Machine-learning estimates, not calculations

According to estimated HSE06, As on O's site next to interstitial H in alpha-quartz SiO2 in P3221 has an E_bind (energy released on pairing) for (As_O-H_i)⁺² formed from As_O⁺¹ + H_i⁺¹ of -0.28 eV.
According to estimated HSE06, a nitrogen–yttrium defect pair (N_i–Y_Al) in alpha-aluminum(III) oxide in No. 167 (remark: shallow levels aren't counted) has a charge-state transition level (0/+1) referenced to the VBM of 2.82 eV.
According to ML-predicted HSE06, a manganese–lithium defect pair (Mn_i–Li_i) in m-hafnium(IV) oxide has an E_bind (energy released on pairing) for (Li_i-Mn_i)⁻² formed from Li_i⁻¹ + Mn_i⁻¹ of 0.34 eV.
At the surrogate HSE06 level, a gallium–arsenic defect pair (GaSi–AsC) in 4H-carborundum shows an E_bind (energy released on pairing) for E_F = E_v + E_g/2 of 0.56 eV.
According to ML-HSE06, a strontium–scandium defect pair (SrZn–ScGa) in InGaZnO4 (indium gallium zinc oxide) in No. 10 (long-range-ordered alloy) has an E_bind (energy released on pairing) for (Sc_Ga-Sr_Zn)⁺¹ formed from Sc_Ga⁰ + Sr_Zn⁺¹ of 0.06 eV.
According to surrogate HSE06, interstitial Cr next to interstitial O in β-Si3N4 in P63/m has an E_bind (energy released on pairing) for n-type limit, E_F = E_c of -0.2 eV.
At the ML-estimated HSE06 level, a fluorine–fluorine defect pair (F_i–F_i) in zinc-blende gallium monoarsenide (remark: shallow levels aren't counted) shows a charge-state transition level (-2/0) referenced to the VBM of 0.77 eV.
At the estimated HSE06 level, C on N's site next to interstitial Cl in Si2N2O in Cmc21 shows an E_bind (energy released on pairing) for (C_N-Cl_i)⁺¹ formed from C_N⁰ + Cl_i⁺¹ of 0.98 eV.
At the surrogate HSE06 level, a tantalum–phosphorus defect pair (TaZr–PO) in monoclinic zirconium(IV) oxide in No. 14 shows an E_bind (energy released on pairing) for (P_O-Ta_Zr)⁻¹ formed from P_O⁻¹ + Ta_Zr⁰ of 0.38 eV.
According to ML-HSE06, a nickel–aluminum defect pair (NiGa–AlGa) in wurtzite gallium mononitride has an E_bind (energy released on pairing) for (Al_Ga-Ni_Ga)⁻¹ formed from Al_Ga⁰ + Ni_Ga⁻¹ of -0.03 eV.
At the ML-estimated HSE06 level, a chlorine–magnesium defect pair (Cl_i–Mg_Ge) in alpha-quartz germanium(IV) oxide in No. 152 (remark: shallow levels aren't counted) shows a charge-state transition level (0/+1) referenced to the VBM of 1.89 eV.
At the ML-HSE06 level, an yttrium–phosphorus defect pair (YSi–PO) in HfSiO4 (hafnium(IV) silicate) in No. 141 (remark: shallow levels aren't counted) shows a charge-state transition level (0/+2) referenced to the VBM of 2.77 eV.
According to ML-predicted HSE06, a sodium–tungsten defect pair (Na_i–W_Sn) in α-tin(II) oxide has an E_bind (energy released on pairing) for neutral defects of 0.14 eV.
At the ML-HSE06 level, a lithium–titanium defect pair (Li_i–Ti_Zn) in wurtzite zinc monoxide (remark: shallow levels aren't counted) shows a charge-state transition level (+1/+2) referenced to the VBM of 2.33 eV.
At the ML-HSE06 level, a molybdenum–aluminum defect pair (MoSn–AlSn) in cassiterite (tin(IV) oxide) (remark: shallow levels aren't counted) shows a charge-state transition level (0/+1) under the CBM of 0.34 eV.